Approximate values from a learned model:

Formula & Space group & Theory & Remark & Result \\
\hline
Au(100)/1L BiOBr contact & - & ML-r2SCAN+rVV10 with HSE06 band edges & this method failed a lab check & electron barrier -0.20 eV \\
Ti$_6$O(0001) on a Cu$_2$GeS$_3$(010) substrate & - & ML-r2SCAN+rVV10 with HSE06 band edges & this method failed a lab check & electron barrier 0.26 eV \\
melt-quenched amorphous Cu$_{0.79}$Ta$_{0.14}$Co$_{0.07}$ & - & ML-DFT-r2SCAN & a learned potential made the glass & density 10.57 g/cm³ \\
UCa2K3Se6 & C2/m & ML-DFT-r2SCAN & - & formation energy -1.81 eV/atom \\
tetragonal Mg$_2$NiO$_4$ & P4$_1$22 & ML-DFT-r2SCAN & - & bulk modulus 166 GPa \\
CuTe(001)/NaHoS$_2$(0001) & - & ML-r2SCAN+rVV10 & this method failed a lab check & work of separation 0.29 J/m² \\
Mg3Cu4SnS8 & R3 & ML-r2SCAN+rVV10 & without LO-TO splitting & highest zone-center phonon 375 cm-1 \\
CaMgCdB2O6 & P3m1 & ML-r2SCAN0 & without LO-TO splitting & highest zone-center phonon 1313 cm-1 \\
junction between GaAs$_{0.0625}$Sb$_{0.9375}$ and Al$_{0.625}$Ga$_{0.375}$As (substrate: GaP$_{0.625}$Sb$_{0.375}$(001)) & - & ML-HSE06 + SOC & this method failed a lab check & hole barrier from the first layer into the second 1.39 eV \\
ScSi(001)/InP(100) & - & ML-r2SCAN+rVV10 & this method failed a lab check & work of separation 1.79 J/m² \\
spinel magnesium chromite & - & ML-r2SCAN+U and HSE06 & - & electronic permittivity 3.96 \\
KGaRh4O8 & F-43m & ML-DFT-r2SCAN & - & static dielectric constant 10.5 \\